Formula & Functional & Interface energy [J/m²] \\
\hline
BaSi/AlGaSb$_{2}$(110) & ML-r2SCAN & -0.5 \\
LaZn$_{5}$/GaN(000$\bar{1}$) & ML-r2SCAN & 1.0 \\
VNi$_{2}$/AlSb(001) & ML-r2SCAN & 0.7 \\
ZrGa/diamond(110) & ML-r2SCAN & 3.6 \\
EuSi$_{2}$/diamond(111) & ML-r2SCAN & 3.1 \\
LaZn$_{5}$/GaAs(110) & ML-r2SCAN & 0.2 \\
Zr$_{2}$Rh/4H-SiC(0001) & ML-r2SCAN & 0.8 \\
PtSn2 on GaN(0001) & ML-r2SCAN & 1.5 \\
TiPdGe/6H-SiC(0001) & ML-r2SCAN & 1.2 \\
HfSi$_{2}$/SiGe(001) & ML-r2SCAN & 1.1 \\
VP$_{4}$/AlGaSb$_{2}$(110) & ML-r2SCAN & 0.9 \\
Ti3SiC2 on Ga2AsP(001) & ML-r2SCAN & -0.9 \\
V3Si on AlAs(001) & ML-r2SCAN & 1.1 \\
Hf$_{3}$Si$_{2}$/InAlP$_{2}$(110) & ML-r2SCAN & 0.6 \\
SrSi/AlN(000$\bar{1}$) & ML-r2SCAN & 1.6 \\
CrB/GaP(001) & ML-r2SCAN & 2.0 \\